Predictions of a model fitted to DFT for known or invented materials (not simulated directly):

[ML-r²SCAN] Ti3Rh2Au in P4/mmm: B/G = 2.77
[ML-r2SCAN + spin-orbit coupling] CsF in Pm-3m: VB spin splitting = 0.00 meV